Machine-learning estimates for real and hypothetical materials (not simulated directly):

Y₀.₄₆La₀.₂₈Ti₀.₁₈Ba₀.₀₈O₁.₅₅ glass; ML-r²SCAN with HSE06's shift (remark: a learned potential made the glass; this method failed a lab check); predicted E_g (Tauc) 4.7 eV
Zr2Si2SbTePd17 (space group Pmma); ML-r2SCAN; ΔH_f -0.6 eV per atom
bilayer Pd₂ClS₂; ML-r²SCAN+rVV10 (remark: this method failed a lab check); interfacial work of separation 0.39 J m-2
CoCeK₂O₄ (space group I4̄); ML-r²SCAN+U; hole effective mass m_h* 6 mₑ
NiGa on a zinc telluride (110) substrate; ML-r2SCAN; interfacial energy γ 1.1 J m-2
LiSe (space group R3m), Li vacancy; ML-r²SCAN+rVV10 with HSE06 band edges (remark: further charges may be stable); (1−/0) charge transition level above the VBM 0.5 eV
In0.1875Al0.25Ga0.5625As/Al0.125Ga0.875As0.9375Sb0.0625 on GaAs(001); ML-HSE06 + spin-orbit coupling (remark: this method failed a lab check); valence band lineup (In₀.₁₈₇₅Al₀.₂₅Ga₀.₅₆₂₅As measured from Al₀.₁₂₅Ga₀.₈₇₅As₀.₉₃₇₅Sb₀.₀₆₂₅) -0.1 eV
MgLu₂O₄ (space group Cmcm), I_O; ML-r²SCAN with HSE06 band edges (remark: further charges may be stable); (0/1+) charge transition level above the VBM 4.8 eV
RuSb on a SiGe(001) substrate; ML-r²SCAN with HSE06 band edges (remark: this method failed a lab check); Φ_Bn 0.7 eV
Se₀.₃₇As₀.₂₉La₀.₂₁Sb₀.₁₃ glass; ML-r²SCAN with HSE06's shift (remark: a learned potential made the glass; this method failed a lab check); predicted E_g (Tauc) 1.4 eV
TaSeO4 (space group C2), N on O's site; ML-HSE06 (remark: further charges may be stable); (1−/0) charge transition level above the VBM 1.4 eV
TaGa₂O₅ (space group Pc), temperature: 300; ML-r2SCAN; κ_L (avg., isotopically pure, 300 K, r2SCAN-BTE) 2.6 W/(m·K)
SnCu₂CaSe₄ (space group P1); ML-HSEsol; predicted E_gap 1.4 eV
Al₅Ir₆Nb (space group Pmm2); ML-r2SCAN; plasma energy 4.2 eV
Mn₇O₈ (space group P1̄); ML-r²SCAN+U; predicted E_gap 0.8 eV
Zr₂MgNiO (space group P4/mmm); ML-r2SCAN; plasma energy 3.6 eV